These calculated values have been blurred a little, so none is exact

When F on O's site next to interstitial N in monoclinic HfO2 is calculated with approximate HSE06 (remark: F_O–N_i can rearrange into a lower defect; N_i can rearrange into a lower defect), the reaction energy gain for F_O(+1) + N_i(+2) → F_O–N_i(+3) is -0.4 eV.